Approximate values from a learned model for known or invented materials.

compound & symmetry & case & method & total energy change on exchanging the positions of two nearby atoms [eV] \\
\hline
Ba₃CaIr₂O₉ & C2/c, monoclinic & Ba and Ca on each other's sites, charge: 0 & ML-r2SCAN meta-GGA & 3.08 \\
ZnSnN2 & Pmc21 & Sn and Zn on each other's sites, charge: 0 & ML-r2SCAN meta-GGA & 0.84 \\
Ni₃GaSi₆ & Pm, monoclinic & Ga and Si on each other's sites, charge: 0 & ML-r2SCAN meta-GGA & -0.08 \\
Y₄PtGa & F4̄3m, cubic & Ga and Pt on each other's sites, charge: 0 & ML-r2SCAN meta-GGA & 0.93 \\
CaMnAl₂O₆ & C2/c, monoclinic & Mn and Al on each other's sites, charge: 0 & ML-r²SCAN+U & 1.56 \\
RhPaS₃ & Pnma, orthorhombic & Rh and Pa on each other's sites, charge: 0 & ML-r2SCAN meta-GGA & 2.76 \\
chalcopyrite BeGeAs₂ & - & As and Ge on each other's sites, charge: 0 & ML-r²SCAN+rVV10 & 1.31 \\
SrCaBe₄N₄ & P3̄m1, trigonal & Ca and N on each other's sites, charge: 0 & ML-r2SCAN meta-GGA & 9.17 \\
AgAu₂Zn₂ & C2/m, monoclinic & Au and Zn on each other's sites, charge: 0 & ML-r2SCAN meta-GGA & 0.11 \\
Mo16Ga7B16 & Pmm2 & Mo and Ga on each other's sites, charge: 0 & ML-r2SCAN meta-GGA & 2.26 \\
NaGeNbO₅ & C2/c, monoclinic & Ge and Nb on each other's sites, charge: 0 & ML-r2SCAN meta-GGA & 1.04 \\
Cs₃Sb₂ & P3̄m1, trigonal & Sb and Cs on each other's sites, charge: 0 & ML-r²SCAN+rVV10 & 2.29 \\
PbGe₃Se₄ & Pm3̄m, cubic & Pb and Ge on each other's sites, charge: 0 & ML-r²SCAN+rVV10 & -0.11 \\
Ac₆Ge₂PS₃ & P4/mmm, tetragonal & Ge and Ac on each other's sites, charge: 0 & ML-r²SCAN+rVV10 & 6.87 \\
SiAsSe₃ & R3̄, rhombohedral & As and Se on each other's sites, charge: 0 & ML-r²SCAN+rVV10 & 1.49 \\
Ti₃VGa₄ & Pmma, orthorhombic & Ti and Ga on each other's sites, charge: 0 & ML-r2SCAN meta-GGA & 1.24 \\
C14H13N5OMg & P-1 & N and O on each other's sites, charge: 0 & ML-r²SCAN+rVV10 & 2.15 \\
LaNiZn₄ & R3, rhombohedral & Ni and La on each other's sites, charge: 0 & ML-r2SCAN meta-GGA & 2.81 \\
C₂₇H₂₉NO₆S & P1, triclinic & S and C on each other's sites, charge: 0 & ML-r2SCAN meta-GGA & 0.52 \\
Cs2Te2 & P63/mmc & Cs and Te on each other's sites, charge: 0 & ML-r2SCAN meta-GGA & 2.90 \\
CaGa4O7 & P21/c & Ca and Ga on each other's sites, charge: 0 & ML-r2SCAN meta-GGA & 2.36 \\
LaRh₃SnB & Cmcm, orthorhombic & Rh and La on each other's sites, charge: 0 & ML-r2SCAN meta-GGA & 4.89 \\
YNi₂Ge₂ & P4/nmm, tetragonal & Y and Ni on each other's sites, charge: 0 & ML-r2SCAN meta-GGA & 3.74 \\
RaMg(SO₄)₂ & R3̄, rhombohedral & Mg and Ra on each other's sites, charge: 0 & ML-r2SCAN meta-GGA & 3.47 \\
W₇Mo & Im3̄m, cubic & Mo and W on each other's sites, charge: 0 & ML-r2SCAN meta-GGA & -0.09 \\
ZnAl₂SiN₄ & I4̄, tetragonal & Al and Zn on each other's sites, charge: 0 & ML-r2SCAN meta-GGA & 0.44 \\
LaAuIn & P6̄2m, hexagonal & Au and In on each other's sites, charge: 0 & ML-r2SCAN meta-GGA & 0.81 \\
PtAl₆ & Cmcm, orthorhombic & Al and Pt on each other's sites, charge: 0 & ML-r2SCAN meta-GGA & 1.35 \\
Ga₂ScN₃ & Cmc2₁, orthorhombic & Sc and Ga on each other's sites, charge: 0 & ML-r2SCAN meta-GGA & 0.64 \\
WPt₉In₂ & P4/mmm, tetragonal & W and In on each other's sites, charge: 0 & ML-r2SCAN meta-GGA & 0.32 \\
Ti₅In₄Au & P4/mmm, tetragonal & Au and In on each other's sites, charge: 0 & ML-r2SCAN meta-GGA & 0.47 \\
CsSc3Te4 & R-3m & Cs and Sc on each other's sites, charge: 0 & ML-r2SCAN meta-GGA & 2.91 \\